These calculated values have been blurred a little, so none is exact.

Q: What is the approximate r2SCAN+rVV10 with HSE06 band edges electron barrier from the lower sheet into the upper for WSe2 on SbI3? A: about 0.68 eV.
Approximate HSE06 hybrid DFT puts the valence band offset (Si0.5Ge0.5 less Ge) for the heterojunction formed by Si0.5Ge0.5 on (001)-oriented Ge (remark: the alloy is an ordered stand-in) at about -0.25 eV.
Modelling a CaFI/CdCl2 van der Waals heterostructure with approximate r2SCAN+rVV10 with HSE06 band edges, one finds that the electron barrier from the lower sheet into the upper is about 1.7 eV.
Density functional theory with approximate HSE06 hybrid DFT puts the transition level above valence band (+1/0) for a defect pair of an Al atom occupying a Hf lattice site and a vacant O site (Al_{Hf}–Va_{O}) in HfO2 (Pca21) at 3.97 eV.
Approximate r2SCAN meta-GGA puts the segregation energy (from the interior of Si0.5Ge0.5) for substitutional P on Ge or Si sites at the Si0.5Ge0.5/Ge(001) interface (incorporated dose: 1.55x10^14 at/cm2) (remark: the alloy is an ordered stand-in) at about 0.03 eV.
In approximate r2SCAN meta-GGA, the segregation energy at the deepest site associated with the W(In) alloy at 750 K is about -1.76 eV.
The predicted migration barrier (within the (1 0 0) plane) for Si_{i} diffusion in monoclinic HfO2 (q = +4), using approximate HSE06 hybrid DFT, is about 2.4 eV.
The value we adopt for the approximate r2SCAN (VASP, unrelaxed) shift of the electron barrier of Sb substituting for Si in atomic layer 1 of the interface between amorphous Ti0.50Si0.50 and Si (site 2, coordinated by 2 Ti and 2 Si, sample 10) is -0.2 eV.
Approximate r2SCAN meta-GGA transition level above valence band (+6/0) for a defect pair of a C atom occupying an O lattice site and a W atom occupying a Hf lattice site (C_{O}–W_{Hf}) in ordered Hf0.5Zr0.5O2 (Pc, compositionally ordered alloy) (remark: the host may rearrange around C_O–W_Hf(+6); C_O–W_Hf(+6) may not be converged): 1.19 eV.
As for N_As at the In0.5Al0.5As/In0.5Ga0.5As(001) interface (incorporated dose: 1.44x10^14 at/cm2), the segregation energy (from the interior of In0.5Al0.5As) with approximate HSE06 hybrid DFT comes out at 0.0 eV.
